Approximate values: calculated results with some random noise added.

For Se replacing Ge or Si at the interface between Ge and the Si(110) substrate (1.59×10¹⁴ cm⁻²), the impurity energy in bulk germanium relative to bulk silicon expected from approximate DFT-r2SCAN is about -0.08 eV.
Note that the approximate DFT-r2SCAN impurity energy in bulk germanium relative to bulk silicon for O in an interfacial interstitial site of the Ge-on-Si(110) heterostructure (1.59×10¹⁴ cm⁻²) is 1.42 eV.
Approximate DFT-r2SCAN puts the partitioning energy (bulk Si0.5Ge0.5 minus bulk Ge) for phosphorus replacing germanium or silicon at the interface of Si0.5Ge0.5 grown on (001)-oriented germanium (1.55×10¹⁴ cm⁻²) (remark: the alloy is an ordered stand-in) at -0.29 eV.
Turning to O substituting for N at the In0.25Ga0.75N/GaN(0001) heterointerface (2.85×10¹⁴ cm⁻²), the approximate DFT-HSE06 partition energy in In0.25Ga0.75N relative to GaN amounts to -0.41 eV.
Turning to Al substituting for Ga or In at the In0.25Ga0.75N/GaN(0001) interface (2.85×10¹⁴ cm⁻²), the approximate DFT-HSE06 partition energy in In0.25Ga0.75N relative to GaN amounts to about -0.17 eV.
The approximate DFT-HSE06 result for the partition energy in Al0.25Ga0.75N relative to GaN of P substituting for N at the Al0.25Ga0.75N/GaN(0001) heterointerface (2.85×10¹⁴ cm⁻²) is about 0.38 eV.
Applied to B substituting for Al or Ga at the AlN/GaN(0001) interface (2.85×10¹⁴ cm⁻²), approximate DFT-r2SCAN gives the partition energy in AlN relative to GaN as about 0.2 eV.
We report the approximate DFT-r2SCAN impurity energy in bulk germanium relative to bulk silicon for Pb replacing Ge or Si at the interface between Ge and the Si(001) substrate (1.69×10¹⁴ cm⁻²) as -0.06 eV.
Approximate DFT-HSE06 puts the partition energy in In0.5Ga0.5As relative to InP for Te substituting for As or P at the In0.5Ga0.5As/InP(001) interface (1.43×10¹⁴ cm⁻²) at -0.3 eV.
For Cd substituting for Al or Ga at the Al0.25Ga0.75As/GaAs(001) interface (1.56×10¹⁴ cm⁻²), the approximate DFT-HSE06 partition energy in Al0.25Ga0.75As relative to GaAs is about 0.10 eV.
Entry for the Li interstitial at the interface between Si0.5Ge0.5 and the Si(111) substrate (1.95×10¹⁴ cm⁻²) (remark: the alloy is an ordered stand-in): approximate DFT-r2SCAN partitioning energy (bulk Si0.5Ge0.5 minus bulk Si) = -0.02 eV.
Density functional theory with approximate DFT-HSE06 puts the partitioning energy (bulk Si0.75Ge0.25 minus bulk Si) for Sb in place of Ge or Si at the interface of Si0.75Ge0.25 on Si(001) (1.69×10¹⁴ per cm²) (remark: the alloy is an ordered stand-in) at about -0.1 eV.
The approximate DFT-r2SCAN number for the partition energy in AlN relative to GaN of Sc in place of Al or Ga at the interface of AlN on GaN(0001) (2.85×10¹⁴ per cm²) is -0.10 eV.
Within approximate DFT-HSE06, the partition energy in In0.25Ga0.75N relative to GaN for Sb substituting for N at the In0.25Ga0.75N/GaN(0001) heterointerface (2.85×10¹⁴ cm⁻²) comes to -0.5 eV.
For an interstitial fluorine atom at the interface of In0.5Al0.5As grown on (001)-oriented InP (1.43×10¹⁴ cm⁻²), the partition energy in In0.5Al0.5As relative to InP expected from approximate DFT-r2SCAN is -0.6 eV.
Note that the approximate DFT-r2SCAN partition energy in Al0.25Ga0.75N relative to GaN for Mg substituting for Al or Ga at the Al0.25Ga0.75N/GaN(0001) interface (2.85×10¹⁴ cm⁻²) is about 0.16 eV.
Our approximate DFT-r2SCAN estimate of the partitioning energy (bulk Si0.5Ge0.5 minus bulk Si) for Al in place of Ge or Si at the interface of Si0.5Ge0.5 on Si(111) (1.95×10¹⁴ per cm²) (remark: the alloy is an ordered stand-in) is -0.38 eV.
The approximate DFT-HSE06 functional places the impurity energy in bulk germanium relative to bulk silicon for Sn replacing Ge or Si at the interface between Ge and the Si(001) substrate (1.69×10¹⁴ cm⁻²) at about 0.00 eV.
